{"compound": "Pd2NiRb2S4", "space_group": "No. 69", "system": "Va(S) (q = 0) center, S-rich", "method": "ML-r2SCAN+rVV10", "E_f [eV]": 2.37}
{"compound": "Cu2Ge", "space_group": "No. 62", "system": "Va(Ge) (q = 0) center, Ge-rich", "method": "ML-r²SCAN", "E_f [eV]": 0.10}
{"compound": "Fe3Ti2LaC2N2", "space_group": "No. 139", "system": "Va(C) (q = 0) center, C-rich", "method": "ML-r²SCAN", "E_f [eV]": 0.94}
{"compound": "MoTh2O5", "space_group": "No. 87", "system": "Va(O) (q = 0) center, O-rich", "method": "ML-r²SCAN", "E_f [eV]": 5.86}
{"compound": "Ag2HfSc3", "space_group": "No. 123", "system": "Va(Sc) (q = 0) center, Sc-rich", "method": "ML-r²SCAN", "E_f [eV]": 1.96}
{"compound": "TmSeO3Cl", "space_group": "No. 62", "system": "Va(O) (q = 0) center, O-rich", "method": "ML-r²SCAN", "E_f [eV]": 3.19}
{"compound": "V3CaLiO9", "space_group": "No. 2", "system": "Va(Li) (q = 0) center, Li-rich", "method": "ML-r²SCAN", "E_f [eV]": 5.95}
{"compound": "TiCa2N2", "space_group": "No. 164", "system": "Va(N) (q = 0) center, N-rich", "method": "ML-r2SCAN+rVV10", "E_f [eV]": 4.10}
{"compound": "Ba5Co2", "space_group": "C2/c", "system": "neutral Co vacancy, Co-rich", "method": "ML-r²SCAN", "E_f [eV]": -0.14}
{"compound": "SnAgTlAs2S5", "space_group": "No. 2", "system": "Va(S) (q = 0) center, S-rich", "method": "ML-r²SCAN", "E_f [eV]": 1.27}
{"compound": "MnRaF4", "space_group": "No. 36", "system": "Va(Ra) (q = 0) center, Ra-rich", "method": "ML-r2SCAN+U", "E_f [eV]": 8.19}
{"compound": "In2Mg17", "space_group": "No. 166", "system": "Va(In) (q = 0) center, In-rich", "method": "ML-r²SCAN", "E_f [eV]": 1.01}